Machine-learning estimates for possibly hypothetical materials (not calculations).

YAgVF6 (P312) by ML-r2SCAN+U shifted to the HSE06 gap -> index of refraction along c at a wavelength of 589 nm 1.5
LiAlC (Cmcm, #63) by ML-r2SCAN shifted to the HSE06 gap -> index of refraction along c at a wavelength of 589 nm 2.9
In3O2F5 (Pnma, #62) by ML-r2SCAN shifted to the HSE06 gap -> index of refraction along c at a wavelength of 589 nm 1.8
Cs2LiCr3Sb4S13 (I-42m, #121) by ML-r2SCAN+rVV10 shifted to the HSE06 gap -> index of refraction along c at a wavelength of 589 nm 3.0
NaCaVO4 (Cmcm) by ML-r2SCAN shifted to the HSE06 gap -> index of refraction along c at a wavelength of 589 nm 1.9
Cs3TiF6 (Immm) by ML-r2SCAN+U shifted to the HSE06 gap -> index of refraction along c at a wavelength of 589 nm 1.5
Na3Tb3Te4S2 (P-1, #2) by ML-r2SCAN+rVV10 shifted to the HSE06 gap -> index of refraction along c at a wavelength of 589 nm 2.7
CsNa2Bi (Pmmn, #59) by ML-r2SCAN+rVV10 shifted to the HSE06 gap -> index of refraction along c at a wavelength of 589 nm 3.4
Rb3BaCa2Bi2P (Pm, #6) by ML-r2SCAN+rVV10 shifted to the HSE06 gap -> index of refraction along c at a wavelength of 589 nm 3.6
As4Te3Se3 (Cm, #8) by ML-r2SCAN shifted to the HSE06 gap + spin-orbit coupling -> index of refraction along c at a wavelength of 589 nm 5.8
C6H18Cl2NiBr18O4 (P3) by ML-r2SCAN+rVV10 shifted to the HSE06 gap -> index of refraction along c at a wavelength of 589 nm 1.8
NaTiO(PO4) (Pna21, #33) by ML-r2SCAN shifted to the HSE06 gap -> index of refraction along c at a wavelength of 589 nm 1.9
Ac2SnI2 (R-3m) by ML-r2SCAN shifted to the HSE06 gap + spin-orbit coupling -> index of refraction along c at a wavelength of 589 nm 3.2
Pd(HF2)F4 (C2/c, #15) by ML-r2SCAN shifted to the HSE06 gap -> index of refraction along c at a wavelength of 589 nm 2.2
Rb3La3HfO8 (P4/m) by ML-r2SCAN+rVV10 shifted to the HSE06 gap -> index of refraction along c at a wavelength of 589 nm 1.9
Ba2LaTiAg3Te7 (Pna21) by ML-r2SCAN shifted to the HSE06 gap -> index of refraction along c at a wavelength of 589 nm 3.6
Ca3SeS2 (Immm, #71) by ML-r2SCAN+rVV10 shifted to the HSE06 gap -> index of refraction along c at a wavelength of 589 nm 2.3
LiNaCeCl6 (Pm, #6) by ML-r2SCAN+rVV10 shifted to the HSE06 gap -> index of refraction along c at a wavelength of 589 nm 1.9
Cs3Mg2Cd3Br6Cl7 (P21, #4) by ML-r2SCAN shifted to the HSE06 gap + spin-orbit coupling -> index of refraction along c at a wavelength of 589 nm 1.8
LiGe3As2H3O13 (C2, #5) by ML-r2SCAN shifted to the HSE06 gap -> index of refraction along c at a wavelength of 589 nm 1.7
LiGeIO6 (P312, #149) by ML-r2SCAN shifted to the HSE06 gap -> index of refraction along c at a wavelength of 589 nm 1.8
CaYAgSe2S (Cmcm, #63) by ML-r2SCAN shifted to the HSE06 gap -> index of refraction along c at a wavelength of 589 nm 2.8
Na2InBS4 (I-4, #82) by ML-r2SCAN shifted to the HSE06 gap -> index of refraction along c at a wavelength of 589 nm 2.2
KCr2Sn2Se2Cl7 (I4/mcm, #140) by ML-r2SCAN shifted to the HSE06 gap + spin-orbit coupling -> index of refraction along c at a wavelength of 589 nm 2.7
Be5Si2N6 (R3, #146) by ML-r2SCAN shifted to the HSE06 gap -> index of refraction along c at a wavelength of 589 nm 2.1
SrYTlTe3 (Pnma) by ML-r2SCAN+rVV10 shifted to the HSE06 gap -> index of refraction along c at a wavelength of 589 nm 3.3
Ta2Ni3Se8 (Pbam) by ML-r2SCAN shifted to the HSE06 gap -> index of refraction along c at a wavelength of 589 nm 4.1
HgCaAl4Se8 (Amm2) by ML-r2SCAN shifted to the HSE06 gap + spin-orbit coupling -> index of refraction along c at a wavelength of 589 nm 2.6
SrTiTeO6 (P312, #149) by ML-r2SCAN shifted to the HSE06 gap -> index of refraction along c at a wavelength of 589 nm 1.8
Cs3Zn4Ga3Hg4S14 (P21/m, #11) by ML-r2SCAN+rVV10 shifted to the HSE06 gap -> index of refraction along c at a wavelength of 589 nm 2.4
Ga3CrO6 (R3, #146) by ML-r2SCAN+U shifted to the HSE06 gap -> index of refraction along c at a wavelength of 589 nm 2.0
SrGeSe2 (Pmn21, #31) by ML-r2SCAN+rVV10 shifted to the HSE06 gap -> index of refraction along c at a wavelength of 589 nm 3.4